# Properties predicted by machine learning for possibly hypothetical materials (not calculations)

[ML-r2SCAN+rVV10] LuSc2CrBr2Cl in Pm-3m, no. 221: longitudinal acoustic velocity = 3.73 km s⁻¹